{"formula": "Cd(0001) deposited on wolframite-type InTaO4(−111)", "xc": "ML-r²SCAN+rVV10 with HSE06 band edges", "Schottky barrier to the conduction band [eV]": 1.79}
{"formula": "AlFeS4", "sg": "I4_1md", "case": "(110) facet", "xc": "ML-DFT-r2SCAN", "work function [eV]": 5.88}
{"formula": "Sb2I3O2F3", "sg": "C2", "xc": "ML-r²SCAN+rVV10", "effective hole mass [m₀]": 1.17}
{"formula": "SrCaRuBiO6", "sg": "P2_1", "xc": "ML-DFT-r2SCAN", "rigidity modulus [GPa]": 57}
{"formula": "CuMg2InSe4", "sg": "I-4", "xc": "ML-r²SCAN+rVV10", "E_form [eV per atom]": -0.97}
{"formula": "melt-quenched amorphous Si0.56Nb0.28Hf0.16Ox", "xc": "ML-r²SCAN+rVV10", "remark": "a learned potential made the glass", "formation energy [eV per atom]": -3.03}
{"formula": "Sr12Ca3Mg", "sg": "P4/mmm", "case": "(201) facet", "xc": "ML-DFT-r2SCAN", "E_surf [J m-2]": 0.41}
{"formula": "melt-quenched amorphous Si-Sc-O-N (cation ratio Si:Sc = 91:9, N/(N+O) = 0.35)", "xc": "ML-DFT-r2SCAN", "remark": "a learned potential made the glass", "estimated bandgap energy with band tails included [eV]": 3.20}